Estimates, from a fitted model

# ML-estimated lattice constant a [Å]; ML-estimated shear modulus G [GPa]; ML-estimated bulk modulus [GPa]; ML-estimated temperature of fusion [K]
CrNiRuPt (space group Fm-3m) | 3.576 121 230 1800
Mg(ZnSb<sub>3</sub>)<sub>4</sub> (space group Im-3, No. 204) | 9.02 23.1 47 790
Pb0.7Ca0.3Se (space group Fm-3m) | 5.295 27.1 51 1400
Na<sub>0.86</sub>K<sub>0.14</sub>Ag<sub>2</sub>PS<sub>4</sub> (space group I-42m, No. 121) | 6.54 14.6 46 960
Ba<sub>0.205</sub>Yb<sub>0.793</sub>Zr<sub>0.8</sub>O<sub>3.2</sub> (space group Pm-3m, No. 221) | 6.80 83 160 2500
Cd<sub>2.99</sub>In<sub>0.01</sub>As<sub>2</sub> (space group I4<sub>1</sub>/acd, No. 142) | 13.16 19.9 55 1000
NdCo₃(BO₃)₄ (space group R32) | 9.12 68 180 1500
La0.99Gd0.01Hg (space group Pm-3m) | 4.020 18.4 54 1300
Sr(GaGe)<sub>2</sub> (space group P-3m1, No. 164) | 4.228 37.1 59 1100
CrNiPdRu (space group Fm-3m, No. 225) | 3.531 99 210 1600
ScW (space group Im-3m, No. 229) | 3.290 52 140 2100
B<sub>3</sub>WPb<sub>4</sub>O<sub>12</sub> (space group Pm-3m, No. 221) | 8.37 26.3 52 1100
SrO<sub>2</sub>H<sub>2</sub> (space group P-3m1, No. 164) | 3.786 19.4 31 1000
Ce5Mg6Co2 (space group R-3m) | 10.19 19.9 44 860
InCu (space group Pm-3m, No. 221) | 3.669 29.7 79 790
TaInGaIr (space group P-3m1, No. 164) | 5.370 68 170 1600
Co6Te3I2O12 (space group P42/mbc) | 6.49 27.8 60 1300
SnH<sub>8</sub>Cl<sub>6</sub>O<sub>2</sub> (space group Fm-3m, No. 225) | 9.87 5.4 12 360
Ni5GeB2 (space group I4/mcm) | 6.59 81 210 1400
AgCoGeRh (space group F-43m) | 5.486 50 170 1200
CaO<sub>2</sub>F<sub>6</sub> (space group Ia-3, No. 206) | 7.66 8.8 17 390
Sr2TiO3.8S0.2 (space group I4/mmm) | 3.889 70 130 2000
DyIr₄Sb₁₁Sn (space group Im3̄) | 8.93 53 110 1400
Li<sub>2</sub>ScIn (space group Fm-3m, No. 225) | 6.098 28.5 47 1200